Estimated by a model fitted to DFT

crystal & symmetry & system & functional & remark & result \\
\hline
MgO & - & chromium–copper defect pair (Cr(i)–Cu(i)) & ML-predicted HSE06 & - & E_bind (energy released on pairing) for Cr(i)^{•} + Cu(i)^{•} ⇌ (Cr(i)-Cu(i))^{••} 0 eV \\
monoclinic HfO2 & - & beryllium–nitrogen defect pair (Be(Hf)–N(i)) & estimated HSE06 & - & E_bind (energy released on pairing) for neutral defects 4.81 eV \\
fluorite-type NiSi2 & - & migration of the Sb(Ni)–Vac(Ni) pair & estimated r2SCAN & - & migration barrier 3.41 eV \\
rutile SnO2 & P42/mnm & B on Sn's site next to Te on O's site & estimated HSE06 & shallow levels aren't counted & (+/-) CTL above the VBM 1.9 eV \\
monoclinic ZrO2 & P2_1/c & magnesium–chromium defect pair (Mg(Zr)–Cr(i)) & ML-estimated HSE06 & shallow levels aren't counted & (-/2-) CTL above the VBM 4.48 eV \\
Si & - & monovacancy next to the vanadium interstitial & ML-estimated HSE06 & - & E_bind (energy released on pairing) for EF = Ev + Eg/2 2.65 eV \\
ZnO & - & lithium–nitrogen defect pair (Li(Zn)–N(i)) & ML-estimated HSE06 & - & E_bind (energy released on pairing) for n-type limit, EF = Ec -0.19 eV \\
c-BN & - & fluorine–oxygen defect pair (F(N)–O(i)) & estimated HSE06 & shallow levels aren't counted & (+/0) CTL above the VBM 1.58 eV \\